Machine-learning estimates (not simulated directly):

[ML-r2SCAN meta-GGA] Zr5Ga4 in P41212, #92, (111) surface plane: surface energy = 1.87 J m⁻²
[ML-r2SCAN+rVV10 with HSE06 band edges] ZrRu (100) deposited on Mg2GeO4 (110) (remark: this method failed a lab check): Schottky barrier Φ_n = 1.04 eV
[ML-r2SCAN+rVV10] glassy Nb0.66Ti0.34Ox (remark: a learned potential made the glass): density (d) = 4.22 g cm⁻³
[ML-r2SCAN meta-GGA] Zn2AlAsSe2 in P3m1, #156, (11-21) surface plane: IP = 5.67 eV
[ML-r2SCAN+rVV10] B4H4N2CoO10V4 in Cmcm: effective mass of a hole (m*_h) = 8.3 m_e
[ML-r2SCAN+D3] glassy Si–Sb–N–Te (7 at.% Si, 32 at.% Sb, 14 at.% N and 47 at.% Te) (remark: a learned potential made the glass): formation energy = -0.17 eV atom⁻¹
[ML-r2SCAN meta-GGA] Zn-doped Ni at 500 K: grain boundary segregation free energy = -0.18 eV
[ML-r2SCAN+rVV10 with HSE06 band edges] Nb3Pt (110) deposited on SrAl4O7 (001) (remark: this method failed a lab check): Schottky barrier Φ_n = 1.44 eV
[ML-r2SCAN+rVV10] IBr in P42/ncm, at 300 K: lattice thermal conductivity κ_l in the absence of isotopic disorder = 0.66 W/m-K
[ML-r2SCAN+rVV10] VN3S2Cl2 in P-1, #2: effective mass of a hole (m*_h) = 3.6 m_e
[ML-r2SCAN with HSE06 band edges] double perovskite Ba2ZnMoO6, yttrium on the barium site (remark: further charges may be stable): ε(+1/0) − E_v = 3.05 eV
[ML-r2SCAN with HSE06's shift] amorphous Ir62Hf22Si16 oxide (remark: a learned potential made the glass; this method failed a lab check): predicted optical band gap E_g from the Tauc plot = 3.91 eV